Compound; Symmetry; System; Method; Remark; Result
C10H12N2O5S; #4; -; ML-r2SCAN+rVV10; -; electron effective mass 6.8 mₑ
1L-MoSi2N4 supported on As (01-12); -; -; ML-r2SCAN+rVV10; -; unrelaxed separation energy per unit area 0.32 J/m^2
V6Ta15Ba2C32O3; #164; neutral Ta vacancy, Ta-rich limit; ML-r²SCAN; -; formation enthalpy 4.76 eV
CoAl(110) on Sr-ended SrZrO3(010) (orthorhombic perovskite structure); -; -; ML-r2SCAN+rVV10 with HSE06 band edges; -; n-type Schottky barrier height 1.93 eV
ordered BeSe0.5S0.5; #160; Be self-interstitial; ML-HSE; further charges may be stable; (0/1+) donor level above the valence band 2.78 eV
Nd2SiON2Cl2 (112); #82; -; ML-r²SCAN; -; E_surf 0.88 J/m^2
VN (100) [Fm-3m] grown on CdS (110) [F-43m], fit 2; -; -; ML-r2SCAN+rVV10; this method failed a lab check; work of separation per unit area 0.63 J/m^2
KBe4P3; Cmcm; (011) surface; ML-GGA-PBEsol; -; ionization potential (IP) 3.87 eV
CuNdBaTe3 (112); #63; -; ML-r²SCAN; -; E_surf 0.38 J/m^2
Fe4WNb (01-13); #164; -; ML-r²SCAN; -; E_surf 2.86 J/m^2
AuCa6; #11; Au diffusing interstitially, path: the easiest; ML-r2SCAN on a learned potential's paths; -; activation energy for migration 0.58 eV
PbF2 (111) [Fm-3m]/NaInSe2 (10-14) [R-3m] heterostructure, fit 2; -; -; ML-r2SCAN+rVV10 with HSE06 band edges; -; valence band lineup (film measured from the substrate) -2.15 eV
V6O; Fddd; (001) surface; ML-r²SCAN; -; work function φ 4.45 eV
AuGa contact on AlP (110); -; -; ML-r2SCAN with HSE06 band edges; this method failed a lab check; n-type Schottky barrier height 0.98 eV
RhSi3/amorphous Al2O3 gate stack, with 7 O/nm² at the interface; -; -; ML-r²SCAN; a learned potential made the glass; unrelaxed interfacial separation energy per unit area 2.44 J/m^2
WNbSr2N5; #36; -; ML-r²SCAN; -; electron effective mass 1.36 mₑ